Formula, Space group, Case, Theory, Remark, Result
ZnIn2SnP4, I-42m, Pt on In's site, "an ML model of the study of a defect (r²SCAN, against HSE06's band edges)", further charges may be stable, mid-gap defect formation energy in the most favourable chemical-potential limit 2.75 eV
Ca3Mo3Se2S7, C2/m, "S vacancy (V_S), in the growth that favours it most", ML-r²SCAN with HSE06 band edges, further charges may be stable, midgap formation energy 1.75 eV